Q: What does ML-DFT-r2SCAN give for the Ta–Sc exchange defect in monoclinic O6ScTa2 (#5) (charge: 0)?
A: The energy to exchange two nearby atoms is -0.26 eV.